a-SiO2/(Be,P)O_x/a-HfO2 (interlayer with Be:P = 50:50 and 10.9×10¹⁴ cations cm⁻²); ML-r²SCAN (remark: a learned potential made the glass; this method failed a lab check; the HfO2 is largely crystalline); threshold shift: -0.133 V
amorphous SiO2/HfO2 with an oxide layer of 75% Sn and 25% Mg; ML-r²SCAN (remark: a learned potential made the glass; this method failed a lab check; the HfO2 is largely crystalline); threshold shift: -0.097 V
amorphous SiO2/HfO2 with an oxide layer of 75% V and 25% Ra; ML-r²SCAN (remark: a learned potential made the glass; this method failed a lab check; the HfO2 is largely crystalline); threshold shift: -0.601 V
amorphous SiO2/HfO2 with an oxide layer of 50% Sn and 50% Zr; ML-r²SCAN (remark: a learned potential made the glass; this method failed a lab check; the HfO2 is largely crystalline); threshold shift: -0.101 V